Compound & Space group & Functional & Width of the widest forbidden frequency range between phonon bands [cm-1] \\
\hline
La3GeN4F & P21 & ML-r²SCAN & 71 \\
iron(III) tantalate (FeTaO4) & Pnc2, no. 30 & ML-r²SCAN & 10 \\
Ge2S3 & P21/m, no. 11 & ML-r2SCAN+rVV10 & 10 \\
LaSnS3 & P21/c & ML-r²SCAN & 18 \\
RbCaWCl4F3 & Pnma & ML-r2SCAN+rVV10 & 70 \\
Eu4In2N & I41/amd & ML-r²SCAN & 97 \\
cadmium selenate (CdSeO4) & Pnma, no. 62 & ML-r2SCAN+U & 306 \\
lanthanum iron cobalt germanide (LaFeCo14Ge3) & P63/mmc, no. 194 & ML-r²SCAN & 4 \\
AsBiC2Zr4 & P-6m2, no. 187 & ML-r²SCAN & 144 \\
zirconium selenide (Zr3Se) & Cmcm, no. 63 & ML-r²SCAN & 0 \\
Ca2NbN3 & C2/c & ML-r²SCAN & 16 \\
Se3Si2 & P-31m, no. 162 & ML-r2SCAN+rVV10 & 80 \\
La-Ir-Al compound LaIr4Al8 & I4/mmm, no. 139 & ML-r²SCAN & 20 \\
calcium titanium oxide (CaTi2O5) & Pmmn, no. 59 & ML-r²SCAN & 48 \\
potassium fluorohafnate (K2HfF6) & P-62m, no. 189 & ML-r²SCAN & 19 \\
nickel cobalt oxide (Ni6CoO8) & Fm-3m, no. 225 & ML-r2SCAN+U & 7 \\
rhodium chromium sulfide (Rh3CrS4) & P-43m, no. 215 & ML-r²SCAN & 78 \\
zirconium gold phosphide (Zr3Au3P4) & I-43d, no. 220 & ML-r2SCAN+rVV10 & 42 \\
Ru-Ga compound Ru3Ga & Pm-3n, no. 223 & ML-r²SCAN & 0 \\
K4Ba2SnP4 & Cc & ML-r2SCAN+rVV10 & 27 \\
titanium nitride bromide (TiNBr) & R-3m, no. 166 & ML-r2SCAN+rVV10 & 50 \\
pyrochlore Mn2O7Tm2 & - & ML-r2SCAN+U & 29 \\
BrHTeTh & R3m, no. 160 & ML-r2SCAN+rVV10 & 572 \\
titanium zirconium palladium antimonide (TiZr2Pd4Sb4) & I-42m, no. 121 & ML-r²SCAN & 7 \\
Cl7F6GeO14Sb7Sr & P-1, no. 2 & ML-r²SCAN & 59 \\
BaGeN2 & Cmce, no. 64 & ML-r²SCAN & 94 \\
MgTi4HgTe5Se2 & Amm2 & ML-r2SCAN+rVV10 & 14 \\
calcium diphosphate (Ca2P2O7) & Pnma, no. 62 & ML-r²SCAN & 200 \\
barium beryllium germanide (BaBe5Ge3) & Cmcm, no. 63 & ML-r²SCAN & 64 \\
titanium tungsten oxide (Ti2WO7) & C2/m, no. 12 & ML-r²SCAN & 18 \\
S4TeV2 & Imm2, no. 44 & ML-r²SCAN & 17 \\
C14H16O5 & P-1, no. 2 & ML-r²SCAN & 1267 \\